Machine-learning estimates, not calculations

compound, functional, work of separation [J/m²]
hexagonal YGa2 (10-11) with a L12 VRh3 (100) overlayer, estimated r2SCAN+rVV10, 3.78
Fm-3m Ir(111) on Fm-3m Al(100), estimated r2SCAN+rVV10, 5.71